A fitted model's guesses for real and hypothetical materials (not first-principles results)

[an ML model of the study of a defect (r2SCAN, against HSE06's band edges)] NiGe64 (R-3m), interstitial hydrogen atom (H_i) (remark: further charges may be stable): defect formation energy at mid-gap under the most favorable growth conditions = 1.7 eV
[ML-DFT-r2SCAN] AlTi2O5F (I4/m): ε_∞ (r2SCAN) = 4.3
[an ML model of a learned potential] amorphous S63Al37 oxynitride with 26% N: mass density = 3.0 g/cm³
[ML-DFT-r2SCAN] Zr2PdAg (Fm-3m), (211) surface: work function Φ = 3.7 eV
[ML-DFT-HSE06] Ba2HfO4 (I4/mmm), terbium at the barium position (TbBa) (remark: further charges may be stable; 4f levels left out): trap level E_t − E_v (0/+1) = 4.8 eV
[ML-DFT-r2SCAN] Zr4Ti3O (C2/m): rigidity modulus = 54 GPa
[ML-r2SCAN and r2SCAN+rVV10] Sr11Sn2As10 (P-1): total (electronic + ionic) dielectric constant = 18
[ML-DFT-r2SCAN] NaYTe2 (R-3m), temperature: 300: isotopically pure average lattice thermal conductivity at 300 K (r2SCAN, BTE) = 2.6 W m⁻¹ K⁻¹
[ML-DFT-HSE06] TiSnHgAuSeF7 (I2_12_12_1): predicted energy gap = 1.9 eV
[ML-DFT-HSE06] AgAuO2 (P2_1/c), fluorine at the oxygen position (FO) (remark: further charges may be stable): trap level E_t − E_v (0/+1) = 1.2 eV
[ML-r2SCAN+rVV10 with HSE06 band edges] Pm-3m LaPd3(111) on P21/c HfO2(10-1) (remark: this method failed a lab check): electron barrier height = 2.0 eV
[ML-r2SCAN+rVV10] orthorhombic CsO (010)/rhombohedral ScCl3 (0001) interface (remark: this method failed a lab check): interfacial work of separation = 0.3 J/m2
[ML-r2SCAN+rVV10] monolayer PtTe2 on W(111): energy per unit area to separate the interface into unrelaxed slabs = 2.9 J/m2
[ML-DFT-r2SCAN] Zn3Au/a-SiO2 interface (remark: a learned potential made the glass; this method failed a lab check): effective metal work function = 4.1 eV
[ML-r2SCAN+rVV10] pyrochlore Lu2Sn2O7 (110)/tetragonal Nb3Si2 (110) interface (remark: this method failed a lab check): interfacial work of separation = 2.5 J/m2
[ML-r2SCAN+U and HSE06] Ra2ScUO6 (Fm-3m): total (electronic + ionic) dielectric constant = 23